Calculated results with some random noise added

[approximate HSE] 2H-MoS2 [P63/mmc], N on S's site next to a vacancy of Mo (remark: the host may rearrange around N_S–v_Mo(-2); the host may rearrange around N_S–v_Mo(-3); N_S–v_Mo(-3) may not be converged; N_S–v_Mo can rearrange into a lower defect): transition level above valence band (-2/-3) = 0.5 eV
[approximate HSE] zinc-blende ZnSe [F-43m], Al on Zn's site next to In on Zn's site: binding energy (positive if they attract) (Al_Zn(+1) + In_Zn(+1) + 2 e⁻ → Al_Zn–In_Zn(0)) = -0.15 eV